Estimated by a model fitted to DFT

According to ML-r²SCAN+rVV10, a film of LaRu2(111) [Fd-3m] on SrPd2(111) [Fd-3m] has an interface separation energy of 2.71 J/m^2. At the ML-r²SCAN+rVV10 level, R-3m Bi3Se4(0001) on Fm-3m Al(111) shows an interface separation energy of 1.01 J/m^2. According to ML-r²SCAN+rVV10, Al(111) on Ta2Si(101) (CuAl2 structure) (remark: this method has passed no lab check, and failed one on pairs that react) has a work of interfacial separation per unit area of 3.15 J/m^2. At the ML-r²SCAN+rVV10 level, P63/mmc CuS(0001) on P63/mmc Hf2S(0001) shows an interface separation energy of 5.17 J/m^2. At the ML-r²SCAN+rVV10 level, a film of LaCd(111) [Pm-3m] on LaZn(111) [Pm-3m] shows an interface separation energy of 2.22 J/m^2. According to ML-r²SCAN+rVV10, a film of Pt3Te4(0001) [R-3m] on ScAl3(111) [Pm-3m] has an interface separation energy of 1.08 J/m^2. According to ML-r²SCAN+rVV10, the Sc2Si2O7(110)/Al(111) interface (remark: this method failed a lab check: a work of adhesion's change between two substrates) has a work of interfacial separation per unit area of 0.74 J/m^2. At the ML-r²SCAN+rVV10 level, a film of Cs2S3(010) [Cmc2_1] on La3TaO7(100) [Cmcm] shows an interface separation energy of 0.96 J/m^2.